Crystal & Symmetry & Method & Result \\
\hline
Ba$_{3}$Sc$_{6}$CoSiSnAu$_{3}$ & R$\bar{3}$m, no. 166 & ML-DFT (r2SCAN) & plasma energy 1.74 eV \\
Ba5Sr15Tm4Ru8 & Cmmm & ML-DFT (r2SCAN) & plasma energy 1.58 eV \\
U$_{4}$Tc$_{7}$Si$_{6}$ & Im$\bar{3}$m, no. 229 & ML-DFT (r2SCAN) & plasma energy 2.27 eV \\
W$_{9}$O$_{22}$N$_{2}$ & Cmmm, no. 65 & ML-DFT (r2SCAN) & r2SCAN plasma frequency 2.96 eV \\
ScTa$_{7}$Al$_{12}$Ru$_{15}$ & Pm, no. 6 & ML-DFT (r2SCAN) & plasma energy 2.54 eV \\
Mg$_{18}$AlZnSiH$_{2}$ & P$\bar{3}$m1, no. 164 & ML-DFT (r2SCAN) & plasma energy 4.96 eV \\
V2Sn & P63/mmc & ML-DFT (r2SCAN) & plasma energy 1.66 eV \\
TiAgAl$_{2}$ & Pnma, no. 62 & ML-DFT (r2SCAN) & plasma energy 2.52 eV \\
RuRhBi$_{6}$ & C2/m, no. 12 & ML-r2SCAN+rVV10 & plasma energy 1.53 eV \\
Zr$_{2}$NiAl$_{2}$ & C2/c, no. 15 & ML-DFT (r2SCAN) & r2SCAN plasma frequency 2.54 eV \\
Cu$_{2}$Bi$_{3}$ & R$\bar{3}$c, no. 167 & ML-r2SCAN+rVV10 & plasma energy 5.23 eV \\
Cr$_{2}$Rh$_{9}$Pd & P4/mmm, no. 123 & ML-DFT (r2SCAN) & plasma energy 5.52 eV \\
V$_{2}$GaNi$_{6}$Sn$_{5}$Pd & Cm, no. 8 & ML-DFT (r2SCAN) & plasma energy 2.12 eV \\
SrCu2Al9 & I41/amd & ML-DFT (r2SCAN) & plasma energy 4.56 eV \\
Sc$_{11}$Zn$_{2}$Si$_{12}$Ni$_{12}$ & P2$_{1}$, no. 4 & ML-DFT (r2SCAN) & plasma energy 2.05 eV \\
Mg3VO2N2 & R-3m & ML-DFT (r2SCAN) & plasma energy 1.42 eV \\
Sc$_{8}$Ru$_{2}$Ir$_{3}$ & C2/m, no. 12 & ML-DFT (r2SCAN) & plasma energy 2.31 eV \\
GdAuRh4Ge2 & I4/mmm & ML-DFT (r2SCAN) & plasma energy 3.74 eV \\
Ca$_{2}$CeYB$_{24}$ & Pbam, no. 55 & ML-DFT (r2SCAN) & plasma energy 2.21 eV \\
CoPtSi$_{4}$ & R$\bar{3}$m, no. 166 & ML-DFT (r2SCAN) & plasma energy 5.31 eV \\
LaAgTl2 & I4/mmm & ML-DFT (r2SCAN) & plasma energy 4.39 eV \\
Yb3Te2 & Fdd2 & ML-r2SCAN+rVV10 & plasma energy 0.68 eV \\
V2PdSe7 & C2/m & ML-r2SCAN+rVV10 & plasma energy 1.50 eV \\
Sc2Cu2Ag & Cmmm & ML-DFT (r2SCAN) & plasma energy 4.55 eV \\